Approximate values: calculated results with some random noise added.

The approximate r2SCAN+rVV10 prediction for the work of separation W$_{sep}$ of TiW(100) [Fd$\bar{3}$m] [bcc (100)] with a CoSi(100) [P2$_{1}$3] overlayer is 5.13 J m-2.
Approximate HSE06 predicts the binding energy for Be$_\text{Ga}^{-}$ + v$_\text{Ga}^{0}$ ⇌ (Be$_\text{Ga}$-v$_\text{Ga}$)$^{-}$ (positive = bound) for Be on Ga's site next to a vacancy of Ga in zinc-blende GaAs (F-43m) (remark: Be_Ga–v_Ga can rearrange into a lower defect; v_Ga can rearrange into a lower defect) to be -0.2 eV.
The metastable (4+/3+) level's depth below the conduction band minimum obtained with approximate HSE06 for v$_\text{Te}$–v$_\text{Te}$ in ZnTe (remark: v_Te–v_Te can rearrange into a lower defect) is 1.43 eV.
For reference, the approximate r2SCAN+rVV10 with HSE06 band edges VBO (CaGa$_{4}$O$_{7}$ relative to BaAgP) for CaGa$_{4}$O$_{7}$(20$\bar{1}$) [C2/c] on BaAgP(0001) [P6$_{3}$/mmc] is about -4.0 eV.
Within approximate r2SCAN, the partition energy ΔE$_{part}$ (in Ge relative to in Si) for Li as an interstitial at the interface of Ge on Si(111) (1.95×10¹⁴ per cm²) comes to 0.26 eV.
[approximate r2SCAN] The unrelaxed work of separation for the crystalline HfTiN$_{2}$/amorphous HfO$_{2}$ interface (remark: a learned potential made the glass) is about 2.2 J m-2.
Next is Al0.625Ga0.375N/AlN on Al0.625Ga0.375N(0001) (remark: this method failed a lab check: barrier for holes), where approximate HSE06 + spin-orbit coupling puts the VBO (Al$_{0.625}$Ga$_{0.375}$N relative to AlN) at 0.34 eV.
In this work, the activation energy for diffusion (E$_{a}$) for diffusion of the Ge$_\text{Nb}$-v$_\text{Nb}$ complex in Nb at the approximate r2SCAN level is 3.20 eV.
System: carbon occupying the nitrogen site at the boundary between the AlN layer and the underlying GaN(0001) (2.85×10¹⁴ per cm²); functional: approximate r2SCAN; ΔE$_{seg}$ (AlN bulk → interface): -1.23 eV.
At the approximate r2SCAN level, the ΔE$_{seg}$ (GaN bulk → interface) for the In$_{0.25}$Ga$_{0.75}$N/GaN(0001) heterojunction with an interfacial Cu interstitial (2.85×10¹⁴ per cm²) is about -0.45 eV.
What does approximate r2SCAN give for the max. E$_{TS}$ over solute jumps of W migration by the vacancy mechanism in NiSi (Pnma, orthorhombic, on Ni's site, paired with a vacancy of Ni)? 2.05 eV.
Note that the approximate HSE06 binding energy for Fermi level at the valence band maximum (positive = bound) for B on N's site next to Be on B's site in h-BN (P63/mmc) (remark: B_N–Be_B(+3) may not be converged; B_N(+1) may not be converged) is about 6.25 eV.
Turning to VNi2Ga on AlSb(001) (remark: this method failed its lab check), the approximate r2SCAN with HSE06 band edges φ$_{Bn}$ amounts to 0.5 eV.
Method: approximate r2SCAN; property: binding energy for Ca$_\text{Ga}^{0}$ + S$_\text{N}^{+}$ ⇌ (Ca$_\text{Ga}$-S$_\text{N}$)$^{+}$ (positive = bound); structure: Ca on Ga's site next to S on N's site in wurtzite GaN (P63mc); value: 0.74 eV.
Here the change in ΔE$_{v}$ and ΔE$_{c}$ (Si$_{0.5}$Ge$_{0.5}$ − Ge) for tin replacing germanium or silicon at the interface of Si$_{0.5}$Ge$_{0.5}$ grown on (001)-oriented germanium (0.78×10¹⁴ per cm²) (remark: the alloy is an ordered stand-in) is given by approximate r2SCAN as 0.0 eV.
Here the binding energy for Al$_\text{Y}^{0}$ + Ge$_\text{Y}^{3-}$ ⇌ (Al$_\text{Y}$-Ge$_\text{Y}$)$^{3-}$ (positive = bound) for Al$_\text{Y}$–Ge$_\text{Y}$ in cubic Y$_{2}$O$_{3}$ (Ia$\bar{3}$) (remark: some electrons of Al_Y–Ge_Y(-3) may be the host's own; some electrons of Ge_Y(-3) may be the host's own) is given by approximate PBE0 as about 0.5 eV.
